NiBi₂TeO₈ (Cmmm) | ML-r2SCAN+U | minimum plasma frequency 1.22 eV
CuRhPt (P4/nmm) | ML-r2SCAN | density of states at the Fermi energy 0.87 per eV per atom
Sn₂Zn₂SrBa (P3̄m1) | ML-r2SCAN | interband part of Im ε(ω) at a photon energy of 1 eV 11.7
C₄H₄BeN₆S₄ (C2/c) | ML-r2SCAN+rVV10 | energy separation between the two lowest conduction bands 0.00 eV
RhCo₂Li (F4̄3m) | ML-r2SCAN | largest on-site spin moment (sphere-integrated) 2.06 Bohr magnetons
SbB₂F₈ (C2/c) | ML-r2SCAN+U | maximum ωLO(Γ) 1237 cm⁻¹
W₇V₁₄Dy₇O₅₁ (P4bm) | ML-r2SCAN+U and HSE06 | maximum polar LO phonon wavenumber 844 cm⁻¹
Ga₄Ni₅Mg₂ (Immm) | ML-r2SCAN | ρλ 13.7 ×10⁻¹⁶ Ω m²
ordered Sr₀.₅Ba₀.₅Po (Cmm2) | ML-r2SCAN+rVV10 | me*[001] 0.41 m0
Sr8RhAgAu2 (P2/m) | ML-r2SCAN | fraction of daylight transmitted by a 10-nm-thick film 49.5 %
ThTl₂F₆ (P2₁/c) | ML-r2SCAN + SOC | CB spin-splitting coefficient α 0.0000 eV Å
Al₃Be₂IrZrHf₂ (Amm2) | ML-r2SCAN | ρλ 22.2 ×10⁻¹⁶ Ω m²
SrSnP₂O₈ (C2/m) | ML-HSE06 | reflectance R (hν < Eg) 0.0597
MgCa₃O₄ (P2₁) | ML-r2SCAN + SOC | spin splitting of the valence band 0.01 meV
Y4MgSn3TeAs6 (P-6m2) | ML-r2SCAN | θD 280 K
TaAl12Re3O24 (R-3) | ML-r2SCAN shifted to the HSE06 gap | Vd 14.2